All results below come from a machine-learned surrogate that estimates what the named method would give; none is a calculation or measurement. Some random noise has been added.

We report the surrogate HSE06 association energy (energy released on pairing, with all species neutral) for the 1NN complex of interstitial Mn with a single O atom replacing Ge in SiGe, ordered as zinc blende (the real alloy is random) as 2.5 eV.
The surrogate HSE06 prediction for the association energy (energy released on pairing, with all species neutral) of a complex of one Nb atom in place of a host Si atom and Pt substituting for Si at nearest-neighbour separation in silicon is 1.8 eV.
According to surrogate r2SCAN, the energy of segregation (dopant at the optimal interface site minus dopant in the semiconductor) for the In-on-Si substitution at the buried interface of Cr3Ga-covered Si(110) (remark: an idealized interface) equals about -0.73 eV.
We report the surrogate r2SCAN work of separation for Sn(100) on TaN(10-11) (ε-TaN structure) with Cl impurities at 5.4e14 cm⁻² between them (remark: not checked against measurements) as 0.02 J/m².
[surrogate HSE06] The cluster binding energy (isolated neutral vacancy and dopants minus the neutral cluster) for a complex of one vacancy and three Se and one As on adjoining lattice sites in Si (Fd-3m) is 9.7 eV.
Entry for one Cr atom in an interstitial position sitting between the ScPd3 film and the Si(111) surface (remark: an idealized interface): surrogate r2SCAN segregation energy per dopant atom = -1.41 eV.
Next is Sc substituting for Si as a nearest neighbour of the Cd_Zr substitutional defect in ZrSiO4 (remark: all defects neutral), where surrogate HSE06 puts the defect-pair binding energy at about 0.10 eV.
Our surrogate r2SCAN estimate of the bulk-to-interface transfer energy (dopant energy at the best interface site minus that in the semiconductor) for an extra Co atom between lattice sites sitting between the amorphous B0.9Hf0.1O1.55 film and the Si(001) surface (remark: an idealized interface; a learned potential made the glass) is -0.3 eV.
Within the surrogate r2SCAN approximation, the work of separation after relaxation for the interface between Cu(111) and NaTaO3(010) (orthorhombic perovskite structure) containing 1.1e15 H atoms per square centimetre (remark: not checked against measurements) takes the value 0.31 J/m2.
If surrogate r2SCAN is used for Zn substituting for Si at the interface that Si(001) forms with Ca (fcc) (remark: an idealized interface), the resulting solute segregation energy (energy with the dopant at its preferred interface site less that with it in the semiconductor) is -2.2 eV.
Here the relaxed separation work for the Ni(111)/N-ended ε-Fe2N-type Ta2N(11-21) interface after the addition of 11.8 atoms/nm² of Al (remark: this method has passed no lab check, and failed one on pairs that react) is given by surrogate r2SCAN+rVV10 as 2.5 J/m².
This section concerns the nearest-neighbour pair of one Ni atom in an interstitial position and a single Na interstitial in germanium, whose pair binding energy (energy of the isolated neutral defects minus that of the neutral pair) in surrogate HSE06 is 0.77 eV.
We report the surrogate r2SCAN relaxed work of separation (impurity left on the energetically preferred surface) for Al-ended 211 MAX-type Ti2AlC(0001) covered first with 0.43 ML of Si and then with Pb(111) (remark: not checked against measurements) as 0.71 J/m2.
